Estimates from a network trained on simulations for possibly hypothetical materials (not calculations)

At the ML-r²SCAN level, a-In9Ge46Se45 (remark: a learned potential made the glass) shows a static relative permittivity ε_r of 24.0.

At the ML-r²SCAN level, a-Hf32As12Te48Se8 (remark: a learned potential made the glass) shows a static relative permittivity ε_r of 20.4.

At the ML-r²SCAN level, a-(HfO2)0.633(SrO)0.265(ZrO2)0.082(La2O3)0.02 (remark: a learned potential made the glass) shows a static relative permittivity ε_r of 17.3.

According to ML-r²SCAN, a-Hf0.6Mg0.4O0.92N0.453 (remark: a learned potential made the glass) has a static relative permittivity ε_r of 18.7.

At the ML-r²SCAN level, a-(WO3)0.907(B2O3)0.093 (remark: a learned potential made the glass) shows a static relative permittivity ε_r of 10.8.

At the ML-r²SCAN level, amorphous Y61Hf25Lu14 oxide (remark: a learned potential made the glass) shows a static relative permittivity ε_r of 18.4.

At the ML-r²SCAN level, a-(La2O3)0.82(P2O5)0.18 (remark: a learned potential made the glass) shows a static relative permittivity ε_r of 22.0.

At the ML-r²SCAN level, a-(TiO2)0.76(Nb2O5)0.135(Sc2O3)0.035(ZrO2)0.07 (remark: a learned potential made the glass) shows a static relative permittivity ε_r of 28.8.

At the ML-r²SCAN level, amorphous Y51Te49 oxide (remark: a learned potential made the glass) shows a static relative permittivity ε_r of 16.9.

According to ML-r²SCAN, a-(Al2O3)0.493(SiO2)0.299(HfO2)0.209 (remark: a learned potential made the glass) has a static relative permittivity ε_r of 8.8.

According to ML-r²SCAN, a-(HfO2)0.524(Ga2O3)0.146(SiO2)0.256(Ta2O5)0.073 (remark: a learned potential made the glass) has a static relative permittivity ε_r of 12.7.

At the ML-r²SCAN level, a-La0.68B0.32O0.18N0.88 (remark: a learned potential made the glass) shows a static relative permittivity ε_r of 24.1.

At the ML-r²SCAN level, amorphous Ta79B11La10 oxynitride with 8% N (remark: a learned potential made the glass) shows a static relative permittivity ε_r of 18.8.

At the ML-r²SCAN level, a-(SiO2)0.81(P2O5)0.19 (remark: a learned potential made the glass) shows a static relative permittivity ε_r of 4.16.

At the ML-r²SCAN level, a-(SnO2)0.68(TiO2)0.17(HfO2)0.11(SiO2)0.04 (remark: a learned potential made the glass) shows a static relative permittivity ε_r of 15.8.

According to ML-r²SCAN, a-(La2O3)0.527(Y2O3)0.259(SiO2)0.214 (remark: a learned potential made the glass) has a static relative permittivity ε_r of 21.7.

At the ML-r²SCAN level, a-Ba0.5Si0.41Al0.09O1.169N0.19 (remark: a learned potential made the glass) shows a static relative permittivity ε_r of 11.9.

According to ML-r²SCAN, a-Ge27As7Sb8S58 (remark: a learned potential made the glass) has a static relative permittivity ε_r of 10.4.

At the ML-r²SCAN level, a-(ZrO2)0.443(La2O3)0.198(HfO2)0.204(SiO2)0.156 (remark: a learned potential made the glass) shows a static relative permittivity ε_r of 20.7.

According to ML-r²SCAN, a-Hf0.82Al0.16Si0.02O1.493N0.284 (remark: a learned potential made the glass) has a static relative permittivity ε_r of 19.0.

According to ML-r²SCAN, a-Si0.58B0.21Sr0.21O0.723N0.641 (remark: a learned potential made the glass) has a static relative permittivity ε_r of 7.9.

According to ML-r²SCAN, amorphous Nb28Ta27W26Hf19 oxide (remark: a learned potential made the glass) has a static relative permittivity ε_r of 15.0.

According to ML-r²SCAN, amorphous Ti72Zr22Nb6 oxide (remark: a learned potential made the glass) has a static relative permittivity ε_r of 29.4.

According to ML-r²SCAN, a-Si0.58Al0.42O1.369N0.28 (remark: a learned potential made the glass) has a static relative permittivity ε_r of 6.34.

According to ML-r²SCAN, a-Hf0.48Ba0.3Sr0.13Si0.09O1.221N0.233 (remark: a learned potential made the glass) has a static relative permittivity ε_r of 15.1.

According to ML-r²SCAN, amorphous Ta47Lu37Bi16 oxide (remark: a learned potential made the glass) has a static relative permittivity ε_r of 18.8.

According to ML-r²SCAN, amorphous Hf54Zr25Y15Si6 oxide (remark: a learned potential made the glass) has a static relative permittivity ε_r of 19.4.

According to ML-r²SCAN, a-(TeO2)0.354(SnO2)0.343(In2O3)0.143(ZnO)0.16 (remark: a learned potential made the glass) has a static relative permittivity ε_r of 15.6.

According to ML-r²SCAN, a-Si0.49Al0.28Zr0.17B0.06O1.242N0.392 (remark: a learned potential made the glass) has a static relative permittivity ε_r of 8.5.

At the ML-r²SCAN level, a-P16Se84 (remark: a learned potential made the glass) shows a static relative permittivity ε_r of 9.5.

According to ML-r²SCAN, amorphous Si3Se97 (remark: a learned potential made the glass) has a static relative permittivity ε_r of 7.8.

According to ML-r²SCAN, a-Si0.95Al0.05O0.136N1.226 (remark: a learned potential made the glass) has a static relative permittivity ε_r of 8.3.